Estimates, from a fitted model

Columns: ML-estimated average volume per atom [Å³]; ML-estimated formation enthalpy [eV/atom]; ML-estimated bulk modulus B [gigapascals]
Zn4Ni7Sb6 is 16.59 -0.29 110
YbSbS4 is 23.4 -1.0 42
BaCuGe4S10 is 23.8 -0.75 33
V5H3S is 9.64 -0.42 160
Ag3GeF7 is 13.91 -1.8 49
SrPH5C3SO2 is 12.42 -0.77 18
DyLiS2 is 20.6 -2.1 51
P4/mbm BaFe2PdO5 is 13.17 -1.8 120
C12H12PdI2O6 is 12.36 -0.31 11
Tl6Pd2Pb7Br6Cl18 is 29.3 -1.1 21
PrZnB5O10 is 9.27 -2.8 160
EuNb2O6 is 12.90 -3.1 140
LiAlPb is 22.3 -0.17 45
K2SrAs2O7 is 16.09 -2.2 45
K5LiCdGe2O8 is 16.29 -2.0 47
P4/nmm MnCrSe2 is 20.5 -0.73 51
Fe2Ge2O7 is 11.67 -1.8 120
Na2GeAs2 is 25.2 -0.38 27
Na2Sr(SiTe3)2 is 32.4 -0.76 21
Mg2Sb4Fe5 is 18.09 -0.17 72
LaV3Cl9O15F15 is 16.19 -1.3 13
CaO2F6H4 is 11.12 -1.8 19
Hg3Mo3SO12 is 15.23 -1.5 54
ZrCu3 is 14.33 -0.17 120